Surrogate-model predictions for known or invented materials

We ran ML-r2SCAN on Tc$_{27}$Ti$_{26}$La [Pm$\bar{3}$m] and found that its plasma frequency is 5.93 eV.